Machine-learning estimates, not calculations

{"formula": "Cs (111) grown on InP (111)B", "xc": "surrogate r2SCAN+rVV10", "remark": "this method failed a lab check: work of separation", "ideal work of separation [J m-2]": 1.5}
{"formula": "MnIr (110) grown on ScPt (111)", "xc": "surrogate r2SCAN+rVV10", "ideal work of separation [J m-2]": 3.7}
{"formula": "Cu(001) on SrMoO4(112) (scheelite structure)", "xc": "surrogate r2SCAN+rVV10", "remark": "this method failed a lab check: a work of adhesion's change between two substrates", "ideal work of separation [J m-2]": 0.8}
{"formula": "MoP (0001) grown on trigonal SiO2 (10-10)", "xc": "surrogate r2SCAN+rVV10", "remark": "this method failed a lab check: work of separation", "ideal work of separation [J m-2]": 3.1}
{"formula": "SiTe2 (10-10) grown on TbMg (110)", "xc": "surrogate r2SCAN+rVV10", "ideal work of separation [J m-2]": 2}
{"formula": "RuSe2 (100) grown on InGaP2 (112) [zincblende (110)]", "xc": "surrogate r2SCAN+rVV10", "ideal work of separation [J m-2]": 0.9}
{"formula": "Im-3m Na(110) on Pm-3m YPd3(111)", "xc": "surrogate r2SCAN+rVV10", "ideal work of separation [J m-2]": 1.4}
{"formula": "BiCuS2 (100) grown on GaGeTe (0001)", "xc": "surrogate r2SCAN+rVV10", "ideal work of separation [J m-2]": 0.3}
{"formula": "Pd2Si (10-10) grown on Pd2B (110)", "xc": "surrogate r2SCAN+rVV10", "ideal work of separation [J m-2]": 2.9}
{"formula": "TiSi2 (010) (Fddd) grown on Ta2GaC (0001)", "xc": "surrogate r2SCAN+rVV10", "ideal work of separation [J m-2]": 4.2}
{"formula": "ScAs (100) grown on tetragonal MoO2 (100)", "xc": "surrogate r2SCAN+rVV10", "ideal work of separation [J m-2]": 1.2}
{"formula": "Mg (0001)/CoO-ended PtCoO2 (01−11) (delafossite type)", "xc": "surrogate r2SCAN+rVV10", "remark": "this method has passed no lab check, and failed one on pairs that react", "ideal work of separation [J m-2]": 2.5}
{"formula": "I4/mmm NbGa3(001) on I-42m Cu2CdSiTe4(103)", "xc": "surrogate r2SCAN+rVV10", "remark": "this method failed a lab check: work of separation", "ideal work of separation [J m-2]": 1.6}
{"formula": "cubic La (111) grown on Cu2SiS3 (010)", "xc": "surrogate r2SCAN+rVV10", "remark": "this method failed a lab check: work of separation", "ideal work of separation [J m-2]": 2.3}
{"formula": "Cu3Ge (001) grown on Ti3AlN (100)", "xc": "surrogate r2SCAN+rVV10", "ideal work of separation [J m-2]": 3}
{"formula": "C2/c Pd5B2(100) on I4/mcm W5Si3(101)", "xc": "surrogate r2SCAN+rVV10", "ideal work of separation [J m-2]": 4}
{"formula": "PdTe (0001) grown on YNi2 (100)", "xc": "surrogate r2SCAN+rVV10", "ideal work of separation [J m-2]": 3.6}
{"formula": "I4/mcm CuAl2(110) on P63/mmc Hf(0001)", "xc": "surrogate r2SCAN+rVV10", "ideal work of separation [J m-2]": 3.5}
{"formula": "Fm-3m Co2FeAl(100) on R-3m Sr3V2O8(0001)", "xc": "surrogate r2SCAN+rVV10", "remark": "this method failed a lab check: work of separation", "ideal work of separation [J m-2]": 0.9}
{"formula": "La(001) on LaOCl(001) (matlockite structure)", "xc": "surrogate r2SCAN+rVV10", "remark": "this method failed a lab check: a work of adhesion's change between two substrates", "ideal work of separation [J m-2]": 0.6}
{"formula": "Be (0001)/ZnTiO3 (10−14) (ilmenite type)", "xc": "surrogate r2SCAN+rVV10", "remark": "this method failed a lab check: a work of adhesion's change between two substrates", "ideal work of separation [J m-2]": 1.4}
{"formula": "NiSi (001) grown on Hf (10-11)", "xc": "surrogate r2SCAN+rVV10", "ideal work of separation [J m-2]": 4.6}
{"formula": "hexagonal NbN (10-10) grown on MgSb2O6 (001)", "xc": "surrogate r2SCAN+rVV10", "remark": "this method failed a lab check: work of separation", "ideal work of separation [J m-2]": 2}
{"formula": "VB (010) grown on Ti2InN (0001)", "xc": "surrogate r2SCAN+rVV10", "ideal work of separation [J m-2]": 5.5}